Machine-learning estimates, not calculations

compound & method & remark & interfacial work of separation [J m-2] \\
\hline
Fm-3m PtSn2(111) on P63/mcm Zr5Al3C(10-11) & ML-predicted r2SCAN+rVV10 & - & 2.45 \\
Ti(0001) on B-ended ReB2(0001) (rhenium diboride structure) & ML-predicted r2SCAN+rVV10 & this method has passed no lab check, and failed one on pairs that react & 7.3 \\
Pnma Ni3B(010) covered by P6_3/mmc Tm(10-11) & ML-predicted r2SCAN+rVV10 & - & 4.44 \\
C2/m TaSb2(10-1) covered by Fd-3m YNi2(110) & ML-predicted r2SCAN+rVV10 & - & 2.41 \\
P6_3/mmc Tl(10-11) covered by Fm-3m Co2FeGa(111) & ML-predicted r2SCAN+rVV10 & - & 2.3 \\
Rh(111) on top of cubic perovskite-structured SrVO3(110) & ML-predicted r2SCAN+rVV10 & this method has passed no lab check, and failed one on pairs that react & 1.42 \\
Pm-3n V3Sb(111) on Cmcm HfTe5(010) & ML-predicted r2SCAN+rVV10 & - & 1.89 \\
Cmcm AgCuS(010) covered by I4/mmm Gd2BiO2(001) & ML-predicted r2SCAN+rVV10 & this method failed a lab check: work of separation & 2.12 \\
R-3m NaN3(01-12) covered by P-3m1 Hf2N2S(01-11) & ML-predicted r2SCAN+rVV10 & - & 0.7 \\
P63/mmc Mo2GaC(0001) on Im-3m Li(100) & ML-predicted r2SCAN+rVV10 & - & 2.54 \\
C2/c BiVO4(010) covered by Fm-3m ThN(100) & ML-predicted r2SCAN+rVV10 & this method failed a lab check: work of separation & 2.47 \\
P4/mbm Hf3Si2(110) on I4/mmm TiAl3(101) & ML-predicted r2SCAN+rVV10 & - & 3.92 \\